Rough figures, taken from calculations and perturbed at random

According to approximate HSE06, the Li-Li pair (Liᵢ–Li(Ga)) in β-gallium oxide (C2/m) (remark: the host may rearrange around Li_Ga–Li_i(+2)) has a (1+/2+) charge transition level below the CBM of 4.12 eV. According to approximate HSE06, the Si-F pair (Si(Hf)–F(O)) in HZO (Pc) (chemically ordered alloy) has an Eb (EF at midgap, positive = bound) of 1.14 eV. According to approximate HSE06, the P-Ge pair (P(Si)–Ge(Si)) in 4H-silicon carbide has an Eb (Ge(Si)⁰ + P(Si)¹⁺ -> (Ge(Si)–P(Si))¹⁺, positive = bound) of 0.05 eV. At the approximate HSE06 level, the Y-Si pair (Y(Hf)–Si(Hf)) in hafnium silicate (I4₁/amd) shows a (2−/1−) charge transition level above the VBM of 5.45 eV. According to approximate r2SCAN, Auᵢ diffusion in germanium (singly positive) has a ΔEm for 3D migration of 0.82 eV. At the approximate r2SCAN level, Tiᵢ diffusion in gallium arsenide (doubly positive, unpaired electrons: 2) shows a ΔEm for 3D migration of 1.17 eV. At the approximate HSE06 level, the H-Y pair (Hᵢ–Y(Hf)) in ferroelectric orthorhombic hafnium oxide shows a (0/1+) charge transition level above the VBM of 0.61 eV. According to approximate r2SCAN, Ni migration by the interstitial mechanism in Sc2O3 (Ia-3) (bixbyite, charge 0) has a ΔEm for 3D migration of 0.71 eV. At the approximate HSE06 level, the Ge-B pair (Ge(C)–B(C)) in cubic diamond (carbon) shows a (1−/0) charge transition level above the VBM of 1.49 eV. According to approximate r2SCAN, Tiᵢ diffusion in zirconium silicate (I4₁/amd) (zircon-type, net charge +4) (remark: In r2SCAN a form with the displaced host atom further from the guest, or the host further rearranged, lies up to 0.6 eV below the lowest compact form) has a barrier to migration in the [0 0 1] direction of 1.02 eV. At the approximate HSE06 level, the vacancy-Ga pair (Vac(Si)–Ga(Si)) in silicon (remark: at or just beyond a band edge in HSE06) shows a (2−/1−) charge transition level above the VBM of 1.67 eV. At the approximate HSE06 level, the vacancy-Sc pair (Vac(Mg)–Sc(Mg)) in magnesium oxide shows a (1−/0) charge transition level above the VBM of 0.65 eV.